Estimated by a model fitted to DFT

- TmIn₃(110)/Te₂SO₇(010) junction: estimated r2SCAN+rVV10 (remark: this method failed a lab check: work of separation) ideal work of separation 1.18 J/m2
- Pm-3m TmMg(110) on Pnma Ca2Si(011): estimated r2SCAN+rVV10 (remark: this method failed a lab check: work of separation) ideal work of separation 1.42 J/m2
- Pnma CaSnO3(001) on P-62m CaP(10-10): estimated r2SCAN+rVV10 ideal work of separation 1.79 J/m2
- TiAl(101) on N-ended TaN(10−12) (tungsten carbide structure): estimated r2SCAN+rVV10 (remark: this method has passed no lab check, and failed one on pairs that react) ideal work of separation 3.89 J/m2
- Imm2 Cu2GeTe3(101) on I4/mcm Ir3Si(001): estimated r2SCAN+rVV10 ideal work of separation 2.75 J/m2
- Co₂MnSi(110)/monoclinic MoO₂(010) junction: estimated r2SCAN+rVV10 ideal work of separation 1.75 J/m2
- Li(110)/Gd₂BiO₂(001) junction: estimated r2SCAN+rVV10 ideal work of separation 1.89 J/m2
- Pmmn Cu3Sn(001) on Im-3m Na(100): estimated r2SCAN+rVV10 ideal work of separation 1.31 J/m2
- PtGe₂(101)/RuO₂(100) junction: estimated r2SCAN+rVV10 ideal work of separation 1.42 J/m2
- Hf₅Al₃N(101̄0)/Li₂S(110) junction: estimated r2SCAN+rVV10 (remark: this method failed a lab check: work of separation) ideal work of separation 1.02 J/m2
- 6H SiC(0001)A on Pmc21 InGaN2(100) [wurtzite (11-20)]: estimated r2SCAN+rVV10 ideal work of separation 2.88 J/m2
- Ge₂ON₂(100)/cubic PbTiO₃(110) junction: estimated r2SCAN+rVV10 ideal work of separation 2.84 J/m2